{"formula": "GeS2", "sg": "P-3m1", "xc": "ML-r2SCAN+rVV10", "estimated energy band gap [eV]": 0.95}
{"formula": "(100) NaWN3 surface", "sg": "P21/c", "xc": "ML-r2SCAN+rVV10", "ionisation energy [eV]": 3.94}
{"formula": "Al6Cu4Ge3MoO20", "sg": "P-1", "xc": "ML-DFT-r2SCAN", "remark": "without LO-TO splitting", "highest optical phonon frequency at Γ [cm-1]": 868}
{"formula": "Na2SnMgF6", "sg": "R3", "xc": "ML-r2SCAN+rVV10", "effective mass of a hole (m*h) [m0]": 4.3}